Estimated by a model fitted to DFT

Formula  Functional  Remark  Work of separation (WoS) [J m⁻²]
Pm-3m YPt3(110) on R-3m Ba3Nb2O8(01-12)  ML-predicted r2SCAN+rVV10  this method failed a lab check: work of separation  1.48
Fm-3m Ir2P(110) on P63/mmc Mg(10-10)  ML-predicted r2SCAN+rVV10  -  2.94
HoHg(100)/YH2(111) interface  ML-predicted r2SCAN+rVV10  -  1.68
bcc W(110)/V3Si(100) interface  ML-predicted r2SCAN+rVV10  -  5.23